# A fitted model's guesses for possibly hypothetical materials (not simulated directly)

[ML-r2SCAN with hybrid band edges] amorphous Zr0.7Si0.3O2/3C-SiC (remark: a learned potential made the glass; this method failed a lab check): conduction band discontinuity (insulator minus the semiconductor) = 2.28 eV
[ML-r²SCAN] ThWSi3 (space group P63/mmc): estimated electronic band gap = 0.00 eV
[ML-HSE06] NaPb4(PO4)3 (space group R3c): estimated electronic band gap = 5.02 eV
[ML-r2SCAN+rVV10] Sc(0001) on Li-ended LiAlO2(101) (γ-LiAlO2 structure) (remark: this method failed a lab check): separation work = 1.44 J/m2
[ML-r2SCAN on a learned potential's paths] Ca5Sn3 (space group P63/mcm), Ca vacancy migration, path: the easiest: barrier height for migration = 0.58 eV
[ML-r²SCAN] Sr2TaGa (space group P4/mmm): shear modulus G = 20.9 GPa
[ML-r2SCAN and HSE06] Bi14O20(SeO4) (space group P1): ε(0) = 30.5
[ML-r²SCAN] V5Si3/H-terminated diamond(001) metal-semiconductor junction: interface energy E_int = 2.76 J/m2
[ML-r²SCAN] amorphous Y53Ti33Si14 oxide (remark: a learned potential made the glass): estimated band gap (tail states included) = 3.44 eV
[ML-r²SCAN] SrTm2Se4 (space group P2/m), (111) surface (remark: 4f levels left out): IP = 5.32 eV
[ML-HSE06] C12H21CuN2Ge (space group P-1): estimated electronic band gap = 4.00 eV
[ML-r²SCAN] ThAl4C4 (space group P2/m), (11-3) surface, from the bulk band edges: IP = 3.94 eV
[ML-r²SCAN] La2ScTa5V10Pd18 (space group Immm): bare plasma frequency ω_pl = 2.21 eV
[ML-HSE06+SOC] In0.3125Ga0.6875P/In0.125Al0.5625Ga0.3125As0.5P0.5 heterojunction, strained to GaAs (001) (remark: this method failed a lab check): conduction band offset ΔE_c (positive if lower in the first layer) = -0.09 eV
[ML-r²SCAN] Mg2Ni9O13 (space group Cm): bare plasma frequency ω_pl = 0.97 eV
[ML-r²SCAN] WPt (space group Pmma), paired W-on-Pt and Pt-on-W antisites, charge: 0: total energy change on exchanging the positions of two nearby atoms = 1.49 eV
[ML-HSE06+SOC] In0.1875Al0.6875Ga0.125As0.75Sb0.25/InP heterojunction, strained to InP (001) (remark: this method failed a lab check): valence band offset ΔE_v (positive if lower in the second layer) = 0.40 eV
[ML-r²SCAN] NiHf4S8(40-1) surface (space group C2/m): E_surf = 0.46 J/m2
[ML-r2SCAN+rVV10 with HSE06 band edges] Sc2O3(110) grown on ScAlO3(100): valence band offset ΔE_v (positive if lower in the substrate) = 0.50 eV
[ML-r²SCAN] Li2WN2(10-10) surface (space group P63/mmc): IP = 2.48 eV
[ML-r2SCAN+rVV10] Ge0.4Ti0.37Ta0.23O2.12 glass (remark: a learned potential made the glass): E = 76 GPa
[ML-r2SCAN+rVV10] bilayer VPS3 (remark: this method failed a lab check): work of adhesion (W_ad) = 0.264 J/m2
[ML-r2SCAN+rVV10] K2CaBr4 (space group Pbam): K_0 = 19.4 GPa
[an ML model of a dielectric-dependent hybrid+SOC] KNbO3/BaZr0.5Ti0.5O3 heterojunction, strained to GdScO3 (001) (remark: this method failed a lab check): conduction band offset ΔE_c (positive if lower in the first layer) = 1.11 eV
[ML-r2SCAN+D3] Si0.37As0.11S0.52 glass (remark: a learned potential made the glass): formation energy per atom (ΔE_f) = -0.43 eV/atom
[ML-r2SCAN with HSE06 band edges] Ba2P2TeO9 (space group P-1), N incorporated on the Te sublattice (NTe) (remark: further charges may be stable): (0/-) CTL above the VBM = 1.91 eV
[ML-r2SCAN with HSE06 band edges] BiSbO4 (space group C2/c), As incorporated on the O sublattice (AsO), in the growth that favours it most (remark: further charges may be stable): defect formation energy at mid-gap = 4.04 eV
[ML-r2SCAN+rVV10] W(110) on TaSi2(11−21) (C40 structure) (remark: this method failed a lab check): separation work = 4.78 J/m2
[ML-PBEsol] Gd2FeC (space group P63/mmc): K_0 = 77 GPa
[ML-r2SCAN+rVV10] amorphous Al55Mg36B9 oxynitride with 8% N (remark: a learned potential made the glass): E = 133 GPa
[ML-r²SCAN] Gd(OH)3 (space group Im-3m): valence-band hole effective mass = 1.51 m_0
[ML-r2SCAN+rVV10 with HSE06 band edges] AlN(11-20) grown on RbHoSe2(0001) (remark: 4f levels left out): valence band offset ΔE_v (positive if lower in the substrate) = -4.33 eV